All values below are estimates from a machine-learned model of what the named method would give, not calculations or measurements. Some random noise has been added.

The surrogate r2SCAN functional places the segregation energy for substitutional Te on the Si site at the interface between a-Al2Mg2O5 and Si(001) (remark: an idealized interface; a learned potential made the glass) at -0.52 eV.
We report the surrogate HSE06 trapping energy (energy released when the neutral cluster binds one more neutral interstitial) for a monovacancy with three Bi substituted in its first shell in diamond-cubic Ge after capturing a single Mn interstitial as about 1.2 eV.
For an interface holding 8.8e14 atoms/cm² of C between Cd(0001) and CaO(110) (remark: this method failed a lab check: a work of adhesion's change between two substrates), the surrogate r2SCAN+rVV10 work of adhesion (energy per area to part the interface into relaxed surfaces, leaving the impurity where the energy is lower) is 0.7 J/m^2.
The surrogate r2SCAN impurity-modified work of separation for Ta(110) on BaO-terminated BaTiO3(001) with 1.1e15 N atoms per square centimetre trapped beneath the film (remark: not checked against measurements) is about 0.85 J/m^2.
We report the surrogate HSE06 binding energy for neutral defects (isolated defects minus complex) for the Ba–As complex (Ba_Ge–As_Si) in zinc-blende Si0.5Ge0.5 (long-range-ordered alloy) as 2.09 eV.
The surrogate HSE06 number for the binding energy (positive if they attract) (between neutral defects) of Mo on Ga's site next to Sb on P's site in zinc-blende GaP (F-43m) is -0.3 eV.
Result for Ni on Sn's site next to interstitial O in rutile SnO2 (P42/mnm), surrogate HSE06 level, binding energy (positive if they attract) (between neutral defects): 0.8 eV.
The short answer is that the surrogate r2SCAN interfacial segregation energy (energy at the preferred interface site, taking the semiconductor interior as zero) for the Co interstitial at the interface of Si(110) with an overlayer of VGe2 (remark: an idealized interface) is -2.1 eV.
The surrogate r2SCAN prediction for the bulk-to-interface segregation energy of Sn occupying one Si site at the interface between VNi3 (relaxed from COD 1537762) and Si(110) (remark: an idealized interface) is -0.2 eV.
Entry for the Co(0001)-on-tetragonal zirconia-type ZrO2(101) interface carrying 4.4e14 atoms/cm² of N (remark: this method failed a lab check: a work of adhesion's change between two substrates): surrogate r2SCAN+rVV10 relaxed work of separation = 1.3 J/m^2.
